crystal  space group  case  method  formation energy [eV]
Ti6Ga5Te5  I4/mmm, #139  neutral V_Ga, Ga-rich  ML-DFT-r2SCAN  1.1
Cr(SO4)2  R3, #146  neutral V_O, O-rich  ML-r2SCAN+U  0.9